ML-r²SCAN predicts that a solid solution of boron in aluminum at a temperature of 750 K has a grain boundary segregation free energy of -0.77 eV.
ML-r2SCAN+U predicts that BaThF6 (Pmna) has a mh* of 6.7 m0.
ML-r2SCAN+rVV10 predicts that Rb4CuO (Cmcm) has a heat of formation of -0.46 eV per atom.
ML-r²SCAN gives non-crystalline silicon boron barium oxynitride (B/(Si+B+Ba) = 0.1, Ba/(Si+B+Ba) = 0.06, N/(N+O) = 0.51) (remark: a learned potential made the glass) an εs of 6.71.
ML-r²SCAN predicts that CaPF6 (11-1) (C2/m) (from the bulk band edges) has a valence band maximum below the vacuum level of 6.36 eV.
ML-r²SCAN predicts that Zn5Ga3Al2As5Te5 (P4/mmm) has an estimated band gap of 0.30 eV.
ML-HSE06 with spin–orbit coupling predicts that the interface of GaAs1−xSbx (x = 0.0625) with In0.0625Al0.9375As0.4375P0.5625 on a (001) In0.125Ga0.875As substrate (remark: this method failed a lab check) has a CBO (In0.0625Al0.9375As0.4375P0.5625 − GaAs0.9375Sb0.0625) of 0.00 eV.
ML-r2SCAN+rVV10 predicts that non-crystalline Si0.56K0.38P0.06O1.46 (remark: a learned potential made the glass) has a Young's modulus E of 35.3 GPa.